Machine-learning estimates, not calculations

ML-predicted r2SCAN+rVV10 run on V5Si3 (100) (I4/mcm)/TlBr (110) (Pm-3m) (remark: this method failed a lab check: work of separation) finished: work of separation = 1.6 J/m²
ML-predicted r2SCAN+rVV10 run on LaRu2 (110) (Fd-3m)/ScSi (010) (Cmcm) finished: work of separation = 3.2 J/m²
ML-predicted r2SCAN+rVV10 run on P63/mmc Cd(0001) on R-3m PdCoO2(0001) finished: work of separation = 3.2 J/m²
ML-predicted r2SCAN+rVV10 run on Bi (0001)–LiAlO2 (100) (γ-LiAlO2 type) interface (remark: this method failed a lab check: a work of adhesion's change between two substrates) finished: work of separation = 0.3 J/m²
ML-predicted r2SCAN+rVV10 run on Fe (110)–BaSO4 (100) (baryte type) interface (remark: this method failed a lab check: a work of adhesion's change between two substrates) finished: work of separation = 0.7 J/m²
ML-predicted r2SCAN+rVV10 run on VN (100) (Fm-3m)/CaZnF4 (001) (I4_1/a) (remark: this method failed a lab check: work of separation) finished: work of separation = 0.8 J/m²
ML-predicted r2SCAN+rVV10 run on CeO2 (111) (Fm-3m)/CsS (010) (Immm) finished: work of separation = 0.4 J/m²
ML-predicted r2SCAN+rVV10 run on Cmcm ZrSi2(001) on Pa-3 FeS2(100) (remark: this method failed a lab check: work of separation) finished: work of separation = 1.5 J/m²
ML-predicted r2SCAN+rVV10 run on P-62m TaN(10-11) on P4/mmm MnIr(112) finished: work of separation = 3.3 J/m²
ML-predicted r2SCAN+rVV10 run on ThSe (100) (Fm-3m)/Ni3Se2 (10-11) (R32) finished: work of separation = 2 J/m²
ML-predicted r2SCAN+rVV10 run on I-42d AgInSe2(101) on C2/c Nb2O5(100) finished: work of separation = 0.4 J/m²
ML-predicted r2SCAN+rVV10 run on HfIr3 (100) (Pm-3m)/YIr2 (100) (Fd-3m) finished: work of separation = 5 J/m²